Learned estimates of DFT results for known or invented materials.

In$_{0.4375}$Ga$_{0.5625}$As/ZnS$_{0.5}$Se$_{0.4375}$Te$_{0.0625}$ interface on Si$_{0.03}$Ge$_{0.97}$(001)
functional: ML-HSE06+SOC
estimated bandgap of ZnS$_{0.5}$Se$_{0.4375}$Te$_{0.0625}$: 2.3 eV

Ge/GaAs$_{0.75}$P$_{0.25}$ interface on GaP(001)
functional: ML-HSE06+SOC
estimated bandgap of GaAs$_{0.75}$P$_{0.25}$: 1.6 eV

In$_{0.3125}$Ga$_{0.6875}$P/In$_{0.125}$Al$_{0.125}$Ga$_{0.75}$As$_{0.9375}$Sb$_{0.0625}$ interface on GaAs(001)
functional: ML-HSE06+SOC
estimated bandgap of In$_{0.125}$Al$_{0.125}$Ga$_{0.75}$As$_{0.9375}$Sb$_{0.0625}$: 1.2 eV

GaAs/ZnSe$_{0.5}$Te$_{0.5}$ interface on GaAs(001)
functional: ML-HSE06+SOC
estimated bandgap of ZnSe$_{0.5}$Te$_{0.5}$: 1.9 eV

In$_{0.6875}$Al$_{0.3125}$As/In$_{0.1875}$Al$_{0.5625}$Ga$_{0.25}$As$_{0.375}$Sb$_{0.625}$ interface on InP(001)
functional: ML-HSE06+SOC
estimated bandgap of In$_{0.1875}$Al$_{0.5625}$Ga$_{0.25}$As$_{0.375}$Sb$_{0.625}$: 1.3 eV

In$_{0.125}$Al$_{0.875}$N/Al$_{0.875}$Ga$_{0.125}$N interface on AlN(10−10)
functional: ML-HSE06+SOC
estimated bandgap of Al$_{0.875}$Ga$_{0.125}$N: 5.4 eV

In0.5625Ga0.4375As/GaAs on GaAs(110)
functional: ML-HSE06+SOC
estimated bandgap of GaAs: 1.3 eV

In0.1875Ga0.8125Sb/In0.75Al0.25As0.625P0.375 on InAs(001)
functional: ML-HSE06+SOC
estimated bandgap of In$_{0.75}$Al$_{0.25}$As$_{0.625}$P$_{0.375}$: 0.9 eV

Si/GaAs$_{0.25}$P$_{0.5}$Sb$_{0.25}$ interface on Ge$_{0.9}$Sn$_{0.1}$(110)
functional: ML-HSE06+SOC
estimated bandgap of GaAs$_{0.25}$P$_{0.5}$Sb$_{0.25}$: 1.2 eV

In$_{0.5625}$Ga$_{0.4375}$As/Si$_{0.625}$Ge$_{0.375}$ interface on InP(001)
functional: ML-HSE06+SOC
estimated bandgap of Si$_{0.625}$Ge$_{0.375}$: 0.39 eV

Si$_{0.65625}$Ge$_{0.34375}$/Ge interface on Si$_{0.875}$Sn$_{0.125}$(001)
functional: ML-HSE06+SOC
estimated bandgap of Ge: 0.7 eV

In$_{0.4375}$Ga$_{0.5625}$As/Al$_{0.375}$Ga$_{0.625}$As interface on In$_{0.5}$Al$_{0.5}$P(001)
functional: ML-HSE06+SOC
estimated bandgap of Al$_{0.375}$Ga$_{0.625}$As: 1.8 eV